# Approximate values from a learned model for materials that may not exist

When the (11-20) surface of Hf3ThCuSeO11 (space group R3c) is calculated with ML-r2SCAN meta-GGA, the IP is 5.92 eV.
We ran ML-r2SCAN meta-GGA on the orthorhombic CsSmCdSe3(010) surface (space group Cmcm) (remark: 4f levels left out) and found that its IP is 3.31 eV.
When the orthorhombic FePdI4(121) surface (space group Ibam) is calculated with ML-r2SCAN meta-GGA, the IP is 5.82 eV.
We ran ML-r²SCAN+rVV10 on the tetragonal Cd3SeS2(110) surface (space group P42/mnm) and found that its IP is 6.19 eV.
When the (021) surface of Si4S4 (space group C2/c) is calculated with ML-r2SCAN meta-GGA, the IP is 5.31 eV.
We ran ML-r²SCAN+rVV10 on the rhombohedral Bi3AsS3(11-20) surface (space group R3m) and found that its IP is 5.02 eV.
When the orthorhombic CuSnPIF8(010) surface (space group Pmn21) is calculated with ML-r2SCAN meta-GGA, the IP is 7.40 eV.
When the rhombohedral Zn4SeS3(11-20) surface (space group R3m) is calculated with ML-r2SCAN meta-GGA, the IP is 6.13 eV.
We ran ML-r²SCAN+rVV10 on the (121) facet of orthorhombic BeCl2 (beryllium chloride) (space group Pnnm) and found that its IP is 8.09 eV.
We ran ML-r2SCAN meta-GGA on the triclinic Ba2CaMoO6(111) surface (space group P1) and found that its IP is 4.33 eV.
We ran ML-r2SCAN meta-GGA on the stannite Cu2BeSnS4(110) surface and found that its IP is 5.53 eV.
We ran ML-r2SCAN meta-GGA on the orthorhombic La4Nb2S3O8(010) surface (space group Pnna) and found that its IP is 5.64 eV.